Learned estimates of DFT results (not simulated directly)

ML-r2SCAN meta-GGA run on ZnBe₂Si₃N₆ (C222, #21) finished: bulk modulus B = 233 GPa
ML-r²SCAN+rVV10 run on K4VO3F5 (C2) finished: bulk modulus B = 33.1 GPa
ML-r2SCAN meta-GGA run on GeTa₂MoS₆ (P6₃22, #182) finished: bulk modulus B = 77 GPa
ML-r²SCAN+rVV10 run on TlH16C25Br3O3 (C2/c) finished: bulk modulus B = 14.8 GPa
ML-r²SCAN+U run on Cs2V3F14 (Immm) finished: bulk modulus B = 18.9 GPa
ML-r²SCAN+rVV10 run on Nb₂CS (P6₃/mmc, #194) finished: bulk modulus B = 203 GPa
ML-r2SCAN meta-GGA run on Lu₂SiSbWO₁₀ (C2/c, #15) finished: bulk modulus B = 168 GPa
ML-DFT (PBEsol) run on Pb2InBiS6 (P21/c) finished: bulk modulus B = 48.6 GPa
ML-r²SCAN+rVV10 run on Au₂GeIr₃ (R3̄c, #167) finished: bulk modulus B = 231 GPa
ML-r2SCAN meta-GGA run on VPdPt₃Rh₂ (Pmn2₁, #31) finished: bulk modulus B = 254 GPa
ML-r²SCAN+U+rVV10 run on Ti3O2(TeO3)2 (C2/m) finished: bulk modulus B = 60 GPa
ML-r²SCAN+rVV10 run on Se₁₀H₇F₂Te₃O (P1̄, #2) finished: bulk modulus B = 16.2 GPa
ML-r²SCAN+rVV10 run on RbTiF₅ (Pnma, #62) finished: bulk modulus B = 29.3 GPa
ML-r2SCAN meta-GGA run on CaTa2Cr2Ru45Ir6 (P-6m2) finished: bulk modulus B = 306 GPa
ML-r²SCAN+rVV10 run on KGe₃P₃ (C2/m, #12) finished: bulk modulus B = 28.2 GPa
ML-r²SCAN+rVV10 run on Na5InS4 (P21/m) finished: bulk modulus B = 28.9 GPa